Approximate values from a learned model for materials that may not exist (not simulated directly).

When a lanthanum indate (001)/aluminum antimonide (100) stack is calculated with ML-r2SCAN+rVV10 (remark: this method failed a lab check), the work of separation is 1.71 J/m².